Surrogate-model predictions for known or invented materials (not calculations).

ML-r2SCAN+rVV10 predicts that La2Bi3 [Immm, #71] has a reflectivity for light of wavelength 650 nm of 48.3 %.
ML-r2SCAN meta-GGA gives Ir3GaMg8 [R3m, #160] a R at the reflectance dip of 48.6 %.